Within ML-HSE06, Ra2GeO4 [I-42d] is found to have an E_f of -2.36 eV atom⁻¹.
A (112) slab of CsHgI3 [I4/mmm] (from the bulk band edges) was studied in ML-r²SCAN+rVV10, where its ionization potential equals 5.99 eV.
Hf5Si3 on top of Si (111), with C segregated at the interface was studied in ML-r²SCAN with HSE06 band edges (remark: this method failed a lab check), where its n-type SBH equals 0.47 eV.
Within ML-r2SCAN, Pt at infinite dilution in zirconium [P63/mmc] is found to have a dissolution energy from the elemental solute of -1.28 eV.
(BF3)(PF3) [P213] was studied in ML-r²SCAN+rVV10, where its incompressibility equals 9.5 GPa.
CuTi4As7O28 [P1] was studied in ML-HSE06, where its estimated electronic band gap equals 2.23 eV.
CuAl2 on top of Ge (111) was studied in ML-r²SCAN with HSE06 band edges (remark: this method failed a lab check), where its n-type SBH equals 0.63 eV.
Within ML-DD-RSH-CAM, a Ca-on-Mg antisite in CaMg2Sb2 [P-3m1] (remark: further charges may be stable) is found to have a transition level ε(1+/0) measured from the VBM of 0.01 eV.